Estimates, from a fitted model

For each compound: ML-estimated band gap [electron volts]; ML-estimated volume per atom [Å³]
Rb0.4Cs1.6PtCl6 (Fm-3m, no. 225), 2.07 29.6
CsDySe4Si, 2.66 30.2
Rb3.99K0.01Ge3B6O17 (Cc, no. 9), 5.38 13.23
GeLiPtS2 (Cmc21, no. 36), 1.54 17.78
Pd3S8Sb2 (P-3m1, no. 164), 1.45 21.9
Sr6S3.75O1.25Se, 3.67 25.5
AgAsS3Zn, 2.12 20.9
CuNiC3.88Li0.12N4, 2.60 16.32